A fitted model's guesses for real and hypothetical materials (not first-principles results).

[ML-r2SCAN+rVV10] monoclinic C24H16N2 [Cm]: electron density of states mass = 5.0 m_e
[ML-r2SCAN] cubic CuCoNiGa [F-43m]: interband ε2 (0.5 eV) = 54
[ML-r2SCAN] Ni2H [P63/m]: reflectance (450 nm) = 53.7 %
[ML-r2SCAN+rVV10] monoclinic TiPTe4 [P2/m]: reflectance (650 nm) = 41.2 %